Machine-learning estimates, not calculations

With ML-predicted r2SCAN+rVV10, we obtain for SrH2(011) covered by Mg(0001) (remark: this method failed a lab check: work of separation) an ideal work of separation (W_sep) of 0.68 J m-2.
With ML-predicted r2SCAN+rVV10, we obtain for R-3c Al2O3(0001) on R-3m KTbS2(0001) an ideal work of separation (W_sep) of 0.67 J m-2.
Calculations on the B-ended TiB2(0001)/Ni(001) interface with ML-predicted r2SCAN+rVV10 (remark: this method has passed no lab check, and failed one on pairs that react) yield a separation work of 5.67 J m-2.
Calculations on I4/mcm Hf2Si(001) on Fm-3m CaSe(100) with ML-predicted r2SCAN+rVV10 (remark: this method failed a lab check: work of separation) yield an ideal work of separation (W_sep) of 1.24 J m-2.
With ML-predicted r2SCAN+rVV10, we obtain for TbAs(100) covered by Cu(111) an ideal work of separation (W_sep) of 1.84 J m-2.
Calculations on Y3GaO6(110) covered by Ir(111) with ML-predicted r2SCAN+rVV10 (remark: this method failed a lab check: work of separation) yield an ideal work of separation (W_sep) of 1.27 J m-2.
With ML-predicted r2SCAN+rVV10, we obtain for NbAs(001) covered by LaTe(100) an ideal work of separation (W_sep) of 2.1 J m-2.
With ML-predicted r2SCAN+rVV10, we obtain for CaSb2O6(11-20) covered by Ti(0001) (remark: this method failed a lab check: work of separation) an ideal work of separation (W_sep) of 5.77 J m-2.
With ML-predicted r2SCAN+rVV10, we obtain for HfW2(100) covered by YMg(100) an ideal work of separation (W_sep) of 3.37 J m-2.
With ML-predicted r2SCAN+rVV10, we obtain for Pt2Si(100) covered by Th(110) an ideal work of separation (W_sep) of 3.89 J m-2.
With ML-predicted r2SCAN+rVV10, we obtain for P63/mcm Nb5N6(0001) on R-3c Ga2O3(10-11) (remark: this method failed a lab check: work of separation) an ideal work of separation (W_sep) of 2.78 J m-2.
With ML-predicted r2SCAN+rVV10, we obtain for CaMg2Bi2(0001) covered by TiRu(100) (remark: this method failed a lab check: work of separation) an ideal work of separation (W_sep) of 2.37 J m-2.
With ML-predicted r2SCAN+rVV10, we obtain for Cc Cu2SiSe3(010) on Pnma PrScO3(100) an ideal work of separation (W_sep) of 1.33 J m-2.
With ML-predicted r2SCAN+rVV10, we obtain for the Ni2Si(100)/Rh(111) interface (remark: this method has passed no lab check, and failed one on pairs that react) a separation work of 4.3 J m-2.
Calculations on R-3 ScCl3(0001) on 4H SiC(0001)A with ML-predicted r2SCAN+rVV10 yield an ideal work of separation (W_sep) of 0.34 J m-2.
Calculations on YOF(0001) covered by NaErS2(10-11) with ML-predicted r2SCAN+rVV10 yield an ideal work of separation (W_sep) of 0.5 J m-2.